# Predictions of a model fitted to DFT for real and hypothetical materials (not calculations)

amorphous Ge61Hf39 oxide by ML-r²SCAN+rVV10 (remark: a learned potential made the glass) => mass density 5.95 g/cm3
a-Ge$_{29}$Se$_{58}$Sn$_{13}$ by ML-r²SCAN+rVV10 (remark: a learned potential made the glass) => mass density 4.81 g/cm3
amorphous Ge30S58Se12 by ML-r²SCAN+rVV10 (remark: a learned potential made the glass) => mass density 2.85 g/cm3
a-SiBO$_x$N$_y$ (Si:B = 76:24, O:N = 67:33) by ML-r²SCAN+rVV10 (remark: a learned potential made the glass) => mass density 2.37 g/cm3
a-Te$_{0.41}$Zn$_{0.39}$Ga$_{0.13}$Al$_{0.07}$O$_{1.51}$ by ML-r²SCAN+rVV10 (remark: a learned potential made the glass) => mass density 5.35 g/cm3
a-LaAlO$_x$N$_y$ (La:Al = 50:50, O:N = 80:20) by ML-r²SCAN+rVV10 (remark: a learned potential made the glass) => mass density 5.01 g/cm3
a-Sb$_{35}$Se$_{24}$Te$_{41}$ by ML-r²SCAN+rVV10 (remark: a learned potential made the glass) => mass density 5.64 g/cm3
amorphous Ag9Ge3Te88 by ML-r²SCAN+rVV10 (remark: a learned potential made the glass) => mass density 6.11 g/cm3
a-As$_{10}$Ge$_{17}$Mg$_{41}$Te$_{32}$ by ML-r²SCAN+rVV10 (remark: a learned potential made the glass) => mass density 4.25 g/cm3
a-Zn$_{0.58}$Ta$_{0.28}$Al$_{0.14}$O$_{1.49}$ by ML-r²SCAN+rVV10 (remark: a learned potential made the glass) => mass density 6.33 g/cm3
a-Ti$_{0.47}$La$_{0.33}$W$_{0.2}$O$_{2.035}$ by ML-r²SCAN+rVV10 (remark: a learned potential made the glass) => mass density 5.52 g/cm3
a-Al$_{0.87}$Hf$_{0.09}$Zr$_{0.04}$O$_{1.565}$ by ML-r²SCAN+rVV10 (remark: a learned potential made the glass) => mass density 4.06 g/cm3